{"compound": "Sm/ZnO(0001)", "method": "ML-r2SCAN with HSE06 band edges", "remark": "this method failed a lab check; 4f levels left out", "Schottky barrier Φn [eV]": 0.01}
{"compound": "CaAg on Si(110), with segregated W", "method": "ML-r2SCAN with HSE06 band edges", "remark": "this method failed a lab check", "Schottky barrier Φn [eV]": 0.53}
{"compound": "LaPt2/H-terminated diamond(001)", "method": "ML-r2SCAN with HSE06 band edges", "remark": "this method failed a lab check", "Schottky barrier Φn [eV]": 3.48}
{"compound": "Ti5Ge3/α-Ga2O3(0001)", "method": "ML-r2SCAN with HSE06 band edges", "remark": "this method failed a lab check", "Schottky barrier Φn [eV]": 0.09}
{"compound": "Y3Si5/GaN(10-10)", "method": "ML-r2SCAN with HSE06 band edges", "remark": "this method failed a lab check", "Schottky barrier Φn [eV]": 0.70}
{"compound": "VN/AlGaAs2(110)", "method": "ML-r2SCAN with HSE06 band edges", "remark": "this method failed a lab check", "Schottky barrier Φn [eV]": 1.07}
{"compound": "SrSi/InP(001)", "method": "ML-r2SCAN with HSE06 band edges", "remark": "this method failed a lab check", "Schottky barrier Φn [eV]": 0.07}
{"compound": "TiNi3 on InGaAs2(110)", "method": "ML-r2SCAN with HSE06 band edges", "remark": "this method failed a lab check", "Schottky barrier Φn [eV]": -0.15}
{"compound": "V3Ir/AlN(0001)", "method": "ML-r2SCAN with HSE06 band edges", "remark": "this method failed a lab check", "Schottky barrier Φn [eV]": 2.63}
{"compound": "NiAs/6H-SiC(000-1)", "method": "ML-r2SCAN with HSE06 band edges", "remark": "this method failed a lab check", "Schottky barrier Φn [eV]": 1.19}
{"compound": "VP4/InP(001)", "method": "ML-r2SCAN with HSE06 band edges", "remark": "this method failed a lab check", "Schottky barrier Φn [eV]": 0.40}
{"compound": "VNi2/ZnSe(110)", "method": "ML-r2SCAN with HSE06 band edges", "remark": "this method failed a lab check", "Schottky barrier Φn [eV]": 0.73}